Machine-learning estimates, not calculations

- α-Al2O3, Cu_Al-Zn_Al complex: estimated HSE06 fixed-charge binding energy for Cu_Al(0) + Zn_Al(0) → Cu_Al–Zn_Al(0) 0.4 eV
- molybdenite (MoS2) [P63/mmc], complex of the N interstitial and an empty Mo lattice site at nearest-neighbour separation: ML-estimated HSE06 charge-conserving binding energy for v_Mo(-1) + N_i(+1) → v_Mo–N_i(0) 2.07 eV
- silicon, Al on Si's site next to Cd on Si's site: ML-HSE06 binding energy (positive if they attract) (Al_Si(-1) + Cd_Si(+1) + h⁺ → Al_Si–Cd_Si(+1)) 1.25 eV
- wurtzite AlN, C at a site normally held by N directly beside In at a site normally held by Al: ML-predicted HSE06 Fermi-level-dependent binding energy at mid-gap 0.16 eV
- Si2N2O [Cmc21], vacancy left by a missing O atom with interstitial H as its nearest neighbour: estimated HSE06 binding energy (positive if they attract) (v_O(0) + H_i(0) → v_O–H_i(0)) 1.76 eV
- argutite (GeO2), Sc_Ge-Zr_Ge pair: surrogate HSE06 binding energy (positive if they attract) (between neutral defects) 0.19 eV
- monoclinic HfO2, nearest-neighbour configuration of the Ca_Hf substitutional defect and C on the Hf sublattice: ML-HSE06 binding energy (positive if they attract) (between neutral defects) 1.67 eV
- cubic BN, nearest-neighbour pair of Ba occupying one B site and Na occupying one B site: surrogate HSE06 binding energy (positive if they attract) (Ba_B(0) + Na_B(-1) → Ba_B–Na_B(-1)) 2.33 eV
- rutile SnO2, complex of a Nb_Sn substitution and a Sn atom at an interstitial site: ML-HSE06 energy released by the reaction Nb_Sn(+1) + Sn_i(+2) → Nb_Sn–Sn_i(+3) -0.23 eV
- Hf0.5Zr0.5O2 in hafnia's polar orthorhombic form, with Hf and Zr in alternate (001) planes, Li on the Zr site next to interstitial O: ML-HSE06 complex binding energy for total charge -1 1.55 eV
- beta-SiC, Be interstitial next to an extra, interstitial O atom: ML-estimated HSE06 binding energy of the pair in charge state +2 1.14 eV
- zinc-blende AlAs [F-43m], Ca_Al-Na_Al complex: ML-HSE06 equilibrium binding energy at the conduction band's bottom -0.69 eV